Surrogate-model predictions

diamond cubic Si (space group Fd-3m), interstitial C next to interstitial Cu | surrogate HSE | association energy for (C_i–Cu_i)^{1-} from C_i^{1-} + Cu_i^{0} (positive means attraction): 1.61 eV
monoclinic ZrO2, Li dopant on a Zr site paired with a Sc dopant on a Zr site | ML-predicted HSE | association energy for Fermi level in the middle of the gap (positive means attraction): -0.44 eV
wurtzite GaN (space group P63mc), interstitial Ga next to interstitial O | surrogate HSE | association energy for (Ga_i–O_i)^{1+} from Ga_i^{1+} + O_i^{0} (positive means attraction): 2.7 eV
m-HfO2, hafnium divacancy | ML-estimated HSE | association energy for neutral defects (positive means attraction): 1.13 eV
corundum (Al2O3), O-on-Al antisite defect paired with an Y dopant on an Al site | estimated HSE | association energy for (O_Al–Y_Al)^{3-} from O_Al^{3-} + Y_Al^{0} (positive means attraction): 1.2 eV
HfZrO4 (space group Pc), Ge on Hf's site next to Y on Zr's site, an ordered alloy | estimated HSE | association energy for (Ge_Hf–Y_Zr)^{1-} from Ge_Hf^{0} + Y_Zr^{1-} (positive means attraction): 0.23 eV
alpha-quartz SiO2 (space group P3221), Ga dopant on a Si site paired with a Na dopant on a Si site | ML-estimated HSE | association energy for (Ga_Si–Na_Si)^{2-} from Ga_Si^{1-} + Na_Si^{1-} (positive means attraction): 0.26 eV
3C-SiC (space group F-43m), B on C's site next to O on Si's site | estimated HSE | association energy for neutral defects (positive means attraction): 2.81 eV
GaAs, Sc dopant on a Ga site paired with a Zn dopant on a Ga site | ML-predicted HSE | association energy for (Sc_Ga–Zn_Ga)^{1-} from Sc_Ga^{0} + Zn_Ga^{1-} (positive means attraction): 0.01 eV
AlN, Si dopant on an Al site paired with a Ta dopant on an Al site | surrogate HSE | association energy for (Si_Al–Ta_Al)^{1-} from Si_Al^{1+} + Ta_Al^{2-} (positive means attraction): 1.46 eV
InGaZnO4 (space group P2/m), Li on Ga's site next to Zr on Ga's site, an ordered alloy | surrogate HSE | association energy for (Li_Ga–Zr_Ga)^{0} from Li_Ga^{1-} + Zr_Ga^{1+} (positive means attraction): 0.68 eV